Estimated by a model fitted to DFT

According to surrogate HSE06, substitutional Al on the C site and the Au_C substitutional defect side by side in C (Fd-3m) has a binding energy (Fermi level at mid-gap) of 2.15 eV.

According to ML-predicted HSE06, substitutional W on the Zr site immediately neighbouring Sb on the Zr sublattice in monoclinic ZrO2 has an energy gain upon Sb_Zr(-1) + W_Zr(-1) → Sb_Zr–W_Zr(-2) of -0.09 eV.

According to ML-estimated HSE06, a complex of a single Au atom replacing Si and a single Na interstitial at nearest-neighbour separation in 4H-SiC has a complex binding energy with E_F at the conduction band's bottom of 2.13 eV.

According to surrogate HSE06, the Be_Al-Y_Al pair in α-Al2O3 has a reaction energy gain for Be_Al(-1) + Y_Al(0) → Be_Al–Y_Al(-1) of 0.27 eV.

According to ML-HSE06, one Sb atom in place of a host In atom with a single Si atom replacing Ga as its nearest neighbour in InGaZnO4 (P2/m) (an ordered alloy) has a charge-conserving binding energy for Sb_In(+2) + Si_Ga(+1) → Sb_In–Si_Ga(+3) of -0.56 eV.

According to ML-HSE06, a complex of the Co interstitial and a vacancy on the Cu sublattice at nearest-neighbour separation in cuprite Cu2O has a binding energy evaluated at the conduction band's bottom of 1.27 eV.

At the surrogate HSE06 level, a nearest-neighbor pair of Ta on the Si site and Sb in place of one Si atom in diamond cubic Si (Fd-3m) shows a neutral binding energy of 0.39 eV.

At the ML-HSE06 level, the S_O-Y_Si pair in α-quartz SiO2 (P3221) shows a binding energy associated with S_O(0) + Y_Si(0) → S_O–Y_Si(0) of 2.06 eV.

At the ML-HSE06 level, the nearest-neighbour configuration of Te substituting for O and the Cu_Hf substitutional defect in monoclinic HfO2 shows a binding energy of the complex formed via Cu_Hf(-1) + Te_O(0) → Cu_Hf–Te_O(-1) of 3.26 eV.

According to ML-estimated HSE06, Al substituting for B as a nearest neighbour of a single Sr atom replacing B in h-BN (P63/mmc) has a complex binding energy for total charge +1 of 1.16 eV.

At the estimated HSE06 level, the V_Zr-Be_i pair in HfZrO4 (Pc) (an ordered alloy) shows a binding energy (positive if they attract) (between neutral defects) of 8.26 eV.

At the ML-predicted HSE06 level, Zn at a site normally held by Ge in the first coordination shell of a single C atom replacing Si in zinc-blende SiGe (F-43m) (an ordered alloy) shows a binding energy (positive if they attract) (C_Si(0) + Zn_Ge(-2) → C_Si–Zn_Ge(-2)) of 0.3 eV.

At the surrogate HSE06 level, Re on Si's site next to interstitial H in HfSiO4 (I41/amd) shows a binding energy (positive if they attract) (Fermi level at mid-gap) of -0.15 eV.

At the ML-predicted HSE06 level, Fe on the Ti site next to a La atom occupying a Sr site in tetragonal SrTiO3 shows a binding energy (positive if they attract) (Fermi level at mid-gap) of -0.03 eV.

According to ML-HSE06, the Be_i defect immediately neighbouring the P_F substitutional defect in CaF2 (Fm-3m) has a reaction energy gain for P_F(+2) + Be_i(+2) → P_F–Be_i(+4) of -0.75 eV.

At the surrogate HSE06 level, Mn on Ga's site next to Mn on Ga's site in wurtzite GaN shows a binding energy (attraction positive) for Mn_Ga(-1) + Mn_Ga(0) → Mn_Ga–Mn_Ga(-1) of 0.46 eV.

At the ML-estimated HSE06 level, a complex of Ge in place of one In atom and a N atom at an interstitial site in bixbyite In2O3 shows a binding energy (positive if they attract) (Ge_In(+1) + N_i(-1) → Ge_In–N_i(0)) of 0.95 eV.

At the estimated HSE06 level, the Sn_Mg-Li_i complex in MgO (Fm-3m) shows a binding energy (positive if they attract) (Sn_Mg(-1) + Li_i(+1) + e⁻ → Sn_Mg–Li_i(-1)) of 0.98 eV.

At the surrogate HSE06 level, C on O's site next to interstitial F in quartz-type GeO2 shows a complex binding energy, C_O(-2) + F_i(-1) → C_O–F_i(-3) of -0.82 eV.

At the estimated HSE06 level, the V_S defect in the first coordination shell of Si substituting for S in 2H-MoS2 (P63/mmc) shows a binding energy of the pair in charge state -2 of 0.58 eV.

At the surrogate HSE06 level, Sr on Ga's site next to interstitial Ga in beta-Ga2O3 (C2/m) shows an energy gain upon Sr_Ga(-1) + Ga_i(+3) → Sr_Ga–Ga_i(+2) of 1.67 eV.

At the ML-HSE06 level, the nearest-neighbour configuration of one F atom in place of a host O atom and the Ti-on-Ce substitution in fluorite CeO2 shows a binding energy (positive if they attract) (F_O(+1) + Ti_Ce(0) → F_O–Ti_Ce(+1)) of 0.32 eV.

According to ML-HSE06, Sb on Zn's site next to interstitial Se in zinc-blende ZnSe has a binding energy (positive if they attract) (Sb_Zn(+1) + Se_i(0) → Sb_Zn–Se_i(+1)) of 0.36 eV.

At the ML-predicted HSE06 level, the first-neighbour pair formed by Zn on the Al sublattice and Cl occupying one As site in zinc-blende AlAs shows an association energy for Cl_As(+2) + Zn_Al(-1) → Cl_As–Zn_Al(+1) of 1.19 eV.

According to surrogate HSE06, the nearest-neighbour configuration of C substituting for Sn and Ca occupying one Sn site in rutile SnO2 (P42/mnm) has a binding energy associated with C_Sn(0) + Ca_Sn(0) → C_Sn–Ca_Sn(0) of 1.74 eV.

At the ML-HSE06 level, a nearest-neighbor pair of strontium replacing a zirconium atom and tin on the silicon site in zircon, ZrSiO4 shows a Fermi-level-dependent binding energy at the valence band's top of 0.01 eV.

According to ML-HSE06, a nearest-neighbor pair of a N interstitial and a Be interstitial in bulk 2H-WS2 has a binding energy for all-neutral constituents of 1.72 eV.

According to ML-estimated HSE06, Zn on In's site next to interstitial Co in zinc-blende InP has a binding energy, neutral complex from neutral partners of 1.88 eV.

According to ML-estimated HSE06, As on Y's site next to Mo on Y's site in C-type Y2O3 has a binding energy, neutral complex from neutral partners of 0.78 eV.

At the ML-predicted HSE06 level, a F atom occupying a P site next to Re replacing a Ga atom in zinc-blende GaP (F-43m) shows a pair binding energy at total charge -2 of 1.12 eV.

At the ML-estimated HSE06 level, a nearest-neighbor pair of an extra, interstitial Na atom and a Li interstitial in zinc-blende GaAs (F-43m) shows a binding energy when E_F lies at the valence band's top of -0.27 eV.